Machine-learning estimates, not calculations

Compound  Space group  Case  Theory  Remark  Result
anatase TiO2  I41/amd  Cu_Ti substitution paired with yttrium substituting for titanium  ML-estimated HSE06  -  reaction energy gain for Cu_Ti(-2) + Y_Ti(-1) → Cu_Ti–Y_Ti(-3) 0 eV
polar orthorhombic HfO2  -  Br on O's site next to K on Hf's site  ML-predicted HSE06  shallow levels aren't counted  E(-2/-4) − E_VBM 5.58 eV
ZB InP  -  complex of one K atom in place of a host In atom and one Sc atom in place of a host In atom at nearest-neighbour separation  ML-estimated HSE06  -  charge-conserving binding energy for K_In(-2) + Sc_In(0) → K_In–Sc_In(-2) 0.04 eV
bulk hexagonal BN  -  Cl(N) diffusing via V(N) in charge state +1  ML-predicted r2SCAN  -  energy barrier for diffusion (excluding formation) 5.64 eV
In0.5Ga0.5As, with In and Ga in alternate (001) planes (the real alloy is mostly random)  -  missing As atom paired with a vacant As site  ML-predicted HSE06  shallow levels aren't counted  position of the +1/0 level above the VBM 0.55 eV
monoclinic ZrO2  P21/c  complex of Sn at a site normally held by Zr and Be occupying one Zr site at nearest-neighbour separation  surrogate HSE06  -  charge-neutral pair binding energy 0.43 eV
wurtzite AlN  P63mc  Te in place of one N atom beside N substituting for Al  estimated HSE06  -  binding energy (positive if they attract) (N_Al(-3) + Te_N(0) → N_Al–Te_N(-3)) 4.72 eV
bulk 2H-MoS2  -  Ga_Mo substitutional defect as a nearest neighbour of substitutional Se on the S site  ML-HSE06  shallow levels aren't counted  ε(-2/-3) referenced to the valence band edge 1.12 eV
4H-SiC  -  Cl_C substitutional defect and a single F atom replacing C on neighbouring sites  ML-HSE06  -  fixed-charge binding energy (q = -1) 1.81 eV
alpha-Ge  -  chlorine interstitial beside silicon on the germanium site  ML-estimated HSE06  -  energy gain upon Si_Ge(0) + Cl_i(+1) → Si_Ge–Cl_i(+1) 0.28 eV
Si2N2O  Cmc21  Ca on the Si site paired with substitutional P on the O sublattice  surrogate HSE06  shallow levels aren't counted  0/-1 transition level relative to the CBM (downward) 3.89 eV
HfSiO4  I41/amd  S migration by the interstitial mechanism, zircon-type, charge 0  ML-estimated r2SCAN  -  migration energy 0.52 eV
rutile SnO2  -  La on the Sn sublattice adjacent to substitutional Li on the Sn site  surrogate HSE06  -  fixed-charge binding energy (q = 0) 2.24 eV
bixbyite Sc2O3  -  Cu interstitial in the first coordination shell of a single N interstitial  surrogate HSE06  shallow levels aren't counted  -1/-2 level, VBM-referenced 4.18 eV
bixbyite In2O3  Ia-3  Br occupying one O site and Sn occupying one In site on neighbouring sites  ML-HSE06  -  equilibrium binding energy at the host's own trapped hole's level -1.07 eV
crystalline InGaZnO4, with Ga and Zn ordered in rows  -  Na_Zn-V_In complex  ML-HSE06  shallow levels aren't counted  position of the +1/0 level above the VBM 0.47 eV